a titanium disilicide (001) (Cmcm) contact on hafnium oxide (111) (P21/c) was studied in ML-r2SCAN+rVV10 with HSE06 band edges (remark: this method failed a lab check), where its n-type SBH equals 1.44 eV.
Within ML-r2SCAN with HSE06 band edges, the Te_As defect in triclinic FeSi4As4 (space group P1) (in the growth that favours it most) (remark: further charges may be stable) is found to have a midgap formation energy of 0.68 eV.
triclinic Hg16Cd15NbO16Mn16 (space group P1) was studied in ML-r2SCAN meta-GGA, where its modulus of elasticity in shear equals 16.3 GPa.
rhombohedral Ac2Rh4Ge(01-18) surface (space group R-3m) was studied in ML-RPBE, where its E_ads(S) from RPBE equals -2.41 eV.
Within ML-r2SCAN meta-GGA, the (001) surface of C16H12F3NO4 (space group P-1) (from the bulk band edges) is found to have an ionization energy of 5.64 eV.
Within ML-r2SCAN meta-GGA, a-Al17.8Ta15.8O66.3 (remark: a learned potential made the glass) is found to have a static dielectric constant of 12.3.
Within ML-HSE06 hybrid DFT, rhombohedral Cs2Ba(SnO3)2 (space group R-3m) is found to have an electronic dielectric constant of 3.42.
Within ML-r2SCAN+U, orthorhombic Be6Al2GaFe3O15 (space group Cmc21) (at 300 K) is found to have a k_L (no isotope scattering) of 19.0 W/m-K.
Within ML-r2SCAN meta-GGA, monoclinic ScPd8Cu2 (space group C2/m) (remark: without LO-TO splitting) is found to have a maximum zone-center phonon frequency (no LO-TO splitting) of 250 cm-1.
Within ML-r2SCAN meta-GGA, monoclinic Cs2K3TlF6 (space group C2/m) is found to have a m_h* of 5.3 m_0.
Within ML-r2SCAN meta-GGA, monoclinic Mn3RhPd2 (space group C2/m) is found to have a plasma frequency ω_p of 2.94 eV.
Within ML-r2SCAN meta-GGA, tetragonal CaAu2Zn6 (space group P4/mmm) is found to have a resistivity ρ at 300 K of 13.5 μΩ·cm.